Estimated by a model fitted to DFT

ML-estimated HSE06 gives the complex formed by a substitutional Re impurity at the Hf site and a substitutional Sr impurity at the Hf site in monoclinic HfO2 (P21/c) (remark: shallow levels aren't counted) a (+3/+1) thermodynamic transition level below the conduction band edge of 5.21 eV.
ML-HSE06 gives the complex formed by a substitutional Ca impurity at the Ge site and a substitutional Sb impurity at the Ge site in tetragonal GeO2 an association energy (positive if bound) for Ca_Ge⁰ + Sb_Ge⁺¹ → (Ca_Ge–Sb_Ge)⁺¹ of 0.29 eV.
estimated HSE06 gives the complex formed by a substitutional Sc impurity at the La site and Li at an interstitial site in hexagonal La2O3 (P-3m1) an association energy (positive if bound) for neutral pair from neutral constituents of 0.54 eV.
ML-HSE06 predicts that the complex formed by a substitutional C impurity at the Se site and a substitutional Y impurity at the Zn site in ZnSe (remark: shallow levels aren't counted) has a (+1/0) thermodynamic transition level above the valence band edge of 0.19 eV.
surrogate HSE06 gives the complex formed by a substitutional Be impurity at the Al site and Li at an interstitial site in alpha-Al2O3 an association energy (positive if bound) for neutral pair from neutral constituents of 7.91 eV.
surrogate r2SCAN predicts that migration of the As_O–V_O pair in MgO (q=-1) has a migration barrier of 4.88 eV.
estimated HSE06 gives Al on Zn's site next to Ti on In's site in InGaZnO4 (P2/m) (an ordered alloy) an association energy (positive if bound) for Al_Zn⁺¹ + Ti_In⁺¹ → (Al_Zn–Ti_In)⁺² of -0.26 eV.
ML-predicted HSE06 predicts that the complex formed by a substitutional Zn impurity at the Ge site and the Si vacancy in zincblende SiGe (chemically ordered alloy) (remark: shallow levels aren't counted) has an acceptor ionization energy (0/−1) of 0.31 eV.
ML-predicted r2SCAN predicts that interstitial W diffusion in orthorhombic YF3 (q=+1) has a migration barrier of 1.54 eV.
estimated HSE06 gives the complex formed by a substitutional Ge impurity at the Hf site and an O antisite on the Hf site in zircon-type HfSiO4 an association energy (positive if bound) for Ge_Hf⁰ + O_Hf⁺² → (Ge_Hf–O_Hf)⁺² of 0.57 eV.
ML-estimated HSE06 predicts that the complex formed by a substitutional Sn impurity at the Si site and a substitutional Y impurity at the Si site in beta-Si3N4 has an association energy (positive if bound) for Sn_Si⁻¹ + Y_Si⁻¹ → (Sn_Si–Y_Si)⁻² of -0.33 eV.
estimated HSE06 predicts that B on C's site next to Mg on C's site in 4H-SiC (P63mc) has an association energy (positive if bound) for neutral pair from neutral constituents of 1.52 eV.
ML-estimated HSE06 gives the complex formed by a substitutional W impurity at the Zr site and a substitutional Y impurity at the Zr site in zircon (ZrSiO4) an association energy (positive if bound) for W_Zr⁺¹ + Y_Zr⁻¹ → (W_Zr–Y_Zr)⁰ of 0.34 eV.
surrogate HSE06 predicts that the complex formed by a substitutional F impurity at the O site and a substitutional P impurity at the O site in alpha-quartz SiO2 (P3221) (remark: shallow levels aren't counted) has a (+2/+1) thermodynamic transition level above the valence band edge of 1.61 eV.
ML-HSE06 gives I on N's site next to Mn on Al's site in wurtzite AlN (P63mc) an association energy (positive if bound) for I_N⁰ + Mn_Al⁻¹ → (I_N–Mn_Al)⁻¹ of 0.96 eV.
estimated HSE06 gives the complex formed by a substitutional Fe impurity at the Sn site and a substitutional Ga impurity at the Sn site in cassiterite (SnO2) (remark: shallow levels aren't counted) a (+1/0) thermodynamic transition level above the valence band edge of 0.74 eV.